ML-r2SCAN+rVV10 gives tetragonal KPrTe₄ (P4/nbm, no. 125) (at 300 K) a lattice thermal conductivity without isotope scattering of 1.38 W m⁻¹ K⁻¹.
ML-r2SCAN+rVV10 predicts that glassy silicon hafnium boron zinc oxide (Hf/(Si+Hf+B+Zn) = 0.29, B/(Si+Hf+B+Zn) = 0.25, Zn/(Si+Hf+B+Zn) = 0.08) (remark: a learned potential made the glass) has an E-modulus of 72 GPa.
ML-HSE06 predicts that glassy Mg–Ge–Te (12 at.% Mg, 15 at.% Ge and 73 at.% Te) (remark: a learned potential made the glass) has an estimated electronic band gap ignoring tail states of 1.39 eV.
ML-r2SCAN+rVV10 gives trigonal germanium nitride (101̄0) with a cubic rubidium fluoride (100) overlayer (remark: this method failed a lab check) a separation work of 0.98 J/m².
ML-HSE06 predicts that a tellurium-on-oxygen substitution in palmierite-type Ba₃V₂O₈ (remark: further charges may be stable) has a (0/+1) thermodynamic transition level above the valence band edge of 2.20 eV.
ML-r2SCAN+rVV10 gives tetragonal Al₂GeSb₂(111) (I4₁md, no. 109) a surface formation energy of 0.78 J/m².
ML-r2SCAN predicts that hexagonal MoPt₃(101̄3) (P6₃/mmc, no. 194) has a work function Φ of 5.20 eV.
ML-r2SCAN+rVV10 gives glassy As–Sb (29 at.% As and 71 at.% Sb) (remark: a learned potential made the glass) an E-modulus of 31.0 GPa.